Rough figures, taken from calculations and perturbed at random.

For Re dissolved in Co (hcp) at 500 K, the approximate r²SCAN grain-boundary segregation free energy ΔG$_{seg}$ is 0.0 eV.
The value we adopt for the approximate r²SCAN impurity-vacancy binding energy (positive for attraction) of Ge migration by the vacancy mechanism in Ta (Im-3m, bcc, on Ta's site, paired with a vacancy of Ta) is 0.4 eV.
This section concerns Be in place of Ge or Si at the interface of Si0.5Ge0.5 on Si(001) (1.69×10¹⁴ per cm²) (remark: the alloy is an ordered stand-in), whose interface segregation energy E$_{seg}$ with respect to bulk Si in approximate r²SCAN is -0.54 eV.
The short answer is that the approximate dielectric-dependent hybrid+SOC band offset CBM(β-In$_{0.25}$Ga$_{1.75}$O$_{3}$) − CBM(β-Ga$_{2}$O$_{3}$) for the β-Ga$_{2}$O$_{3}$/β-In$_{0.25}$Ga$_{1.75}$O$_{3}$ interface, coherently strained to (001)-oriented β-In$_{0.25}$Ga$_{1.75}$O$_{3}$ is -0.1 eV.
For the Φ$_{Bn}$ for a TiIr$_{3}$ contact on 6H-SiC(000$\bar{1}$) (remark: this method failed its lab check), the approximate r2SCAN with HSE06 band edges value is about 1.49 eV.
